I4mm BaSrTi2O6(100) [perovskite (110)] on Pnma Ca2Sn(100); ML-r²SCAN+rVV10 (remark: this method failed a lab check); ideal work of separation: 1.30 J m⁻²
non-crystalline Si₀.₇₄Ca₀.₂₆O₀.₁₂N₁.₀₈; ML-r²SCAN+rVV10 (remark: a learned potential made the glass); density ρ: 2.98 g/cm³
AgTa(AsO₄)₂ (space group C2/m, monoclinic); ML-r²SCAN; static dielectric constant κ: 13.7
crystalline Nb₃ZrN₄/amorphous ZrO₂ interface; ML-r²SCAN (remark: a learned potential made the glass); unrelaxed interfacial separation energy per unit area: 2.32 J m⁻²